Predictions of a model fitted to DFT for materials that may not exist.

Formula & Symmetry & Theory & Result \\
\hline
CaLa$_{3}$Zn$_{8}$ & R3m & ML-r²SCAN & reflectance (550 nm) 69.4 % \\
CuZr3BN3 & Pm-3m & ML-r²SCAN & bulk over shear modulus 1.64 \\
Sr$_{3}$AgCu & Cc & ML-r²SCAN+rVV10 & wavelength (dip in reflectance) 479 nm \\
CaPdC & P3m1 & ML-r²SCAN & reflectance (450 nm) 39.4 % \\